Ru2Ca2Si2B(11-2) [C2/m] / an ML model of the study of adsorption in HSE06 (starting from r2SCAN's structures) / E_ads of CH3 (HSE06) 0.13 eV
Ir (iridium) [Fm-3m], dilute solid solution of palladium / ML-DFT-r2SCAN / solution enthalpy referenced to the pure solute element 0.63 eV
junction between Si0.09375Ge0.90625 and Si grown on GaAs(110) / ML-HSE06 + spin-orbit coupling (remark: this method failed a lab check) / E_c(second layer) - E_c(first layer) -0.44 eV
junction between β-AlGaO3 and β-Al1.5In0.25Ga0.25O3 grown on β-Al0.5Ga1.5O3(010) / an ML model of a dielectric-dependent hybrid + spin-orbit coupling (remark: this method failed a lab check) / E_v(first layer) - E_v(second layer) 0.19 eV
fcc Au (100) contact to hexagonal InGaO3 (11-20) / ML-r2SCAN+rVV10 with HSE06 band edges (remark: this method failed a lab check) / Schottky barrier height for electrons 0.92 eV
Si-Sc-Ti-La-O-N glass (cation ratio Si:Sc:Ti:La = 51:26:18:5, N/(N+O) = 0.31) / an ML model of a learned potential / density 3.41 g/cm3
ReRb3H8 [I-42m] / ML-DFT-HSE06 / estimated energy band gap 3.43 eV
monolayer MoTe2 in contact with Pt (100) / ML-r2SCAN+rVV10 with HSE06 band edges (remark: this method failed a lab check) / Schottky barrier height for electrons 0.82 eV